Learned estimates of DFT results for possibly hypothetical materials (not first-principles results).

ML-r2SCAN meta-GGA run on B2TiO4F2 [Pnma] finished: average LTC at room temperature excluding isotope scattering, from r2SCAN Boltzmann transport calculations = 3.9 W/m-K